Estimates for ideal, clean interfaces

estimated r2SCAN+rVV10 predicts that Pm-3n Nb3Au(110) on Fm-3m CoSi2(110) has a work of separation (WoS) of 4.15 J/m2.